Provenance: each value below was estimated by a machine-learned model emulating the named method, and none was calculated or measured. Some random noise has been added.

The predicted E_bind (neutral pair from neutral constituents, positive means attraction) for a Pt interstitial defect next to a Fe interstitial defect (Pt_i–Fe_i) in zinc blende Si0.5Ge0.5 (long-range-ordered alloy), using ML-predicted HSE, is about 1.0 eV.
ML-predicted HSE binding energy (positive = bound) for neutral defects for tantalum at the germanium position paired with gold in an interstitial position in zinc-blende SiGe (an ordered alloy): about 3.16 eV.
The ML-predicted HSE prediction for the trapping energy (energy released when the neutral cluster binds one more neutral interstitial) of Zr at an interstitial site added to the vacancy-dopant cluster P2V in diamond-cubic germanium (Fd$\bar{3}$m, no. 227) is 3.33 eV.
The table lists the ML-predicted HSE total binding energy (energy released on assembling the neutral cluster from isolated neutral defects) for a monovacancy with one S and two Sb substituted in its first shell in Si as 6.1 eV.
The ML-predicted HSE binding energy of the complex (energy released on pairing) for neutral defects for Ni on Si's site next to Ta on Si's site in zinc-blende SiGe (F-43m, an ordered alloy) is 1.72 eV.
The ML-predicted HSE result for the interstitial binding energy (relative to the existing neutral cluster and a distant neutral interstitial, positive if bound) of an interstitial Fe atom bound to a vacant site bordered by four Te in substitutional positions in diamond cubic Si (Fd-3m) is about 0.69 eV.
Question: For the complex formed when an extra W atom between lattice sites joins the vacancy-centred Bi3V cluster in diamond-cubic Ge (Fd-3m), what is the capture energy (drop in energy on adding one neutral interstitial to the neutral cluster) in ML-predicted HSE? Answer: 1.5 eV.
Result for Na on Ge's site next to interstitial N in zinc-blende SiGe (F-43m, an ordered alloy), ML-predicted HSE level, pairing energy for neutral pair from neutral constituents (isolated defects minus complex): about 2.34 eV.
With exchange and correlation described by ML-predicted HSE, the capture energy (drop in energy on adding one neutral interstitial to the neutral cluster) for a vacant site bordered by two Te in substitutional positions in diamond-cubic Ge (Fd-3m, #227) with Ti at an interstitial site attached is 1.73 eV.
With the ML-predicted HSE functional, the vacancy-dopant cluster binding energy (amount by which the neutral cluster lies below all its isolated neutral parts) for a complex of one vacancy and one Ge and one B on adjoining lattice sites in silicon-I works out to 1.3 eV.
What does ML-predicted HSE give for the association energy (neutral pair from neutral constituents, energy released on pairing) of the (Ru$_{Si}$–Cr$_{Si}$) defect complex in diamond cubic Si? 1.4 eV.
The trapping energy (energy released when the neutral cluster binds one more neutral interstitial) obtained with ML-predicted HSE for the complex formed when a single Mn interstitial joins the Sb3V cluster in diamond cubic Si is about 2.12 eV.
For the association energy (neutral pair from neutral constituents, positive means attraction) of a defect pair of interstitial Ru and Cu replacing Si (Ru_i–Cu_Si) in zinc-blende Si0.5Ge0.5 (atomically ordered alloy), ML-predicted HSE yields 1.85 eV.
